{"compound": "MoB₂C₂", "space_group": "#55", "method": "ML-PBEsol", "formation energy [eV per atom]": -0.13}
{"compound": "GaTe₅Pd₆Se₄", "space_group": "#225", "system": "Ga and Te on each other's sites, charge: 0", "method": "ML-r2SCAN+rVV10", "energy to exchange two nearby atoms [eV]": 1.62}
{"compound": "Hf₂TiS₆", "space_group": "#12", "method": "ML-r2SCAN+rVV10", "hole mass [m_e]": 0.57}
{"compound": "Rb₂ZnF₄", "space_group": "#62", "method": "ML-r2SCAN", "estimated band gap [eV]": 5.51}
{"compound": "PdAs2O6", "space_group": "P-31m", "method": "ML-r2SCAN", "static dielectric constant": 10.8}
{"compound": "Y₀.₅Bi₀.₅InO₃/AgTaO₃ grown on BiAl₀.₂₅Sc₀.₇₅O₃(001)", "method": "an ML model of a dielectric-dependent hybrid + spin-orbit coupling", "remark": "this method failed a lab check", "hole barrier from the first layer into the second [eV]": 0.26}
{"compound": "Ag3In2Sn2", "space_group": "C2/m", "method": "ML-r2SCAN", "bulk modulus [GPa]": 60}
{"compound": "MnHf₃O₈", "space_group": "#166", "method": "ML-r2SCAN and HSE06", "static dielectric constant": 22.1}